crystal  space group  method  elastic tensor component C44 [GPa]
CuRu4Zn5  P4/mmm  ML-r2SCAN meta-GGA  114.1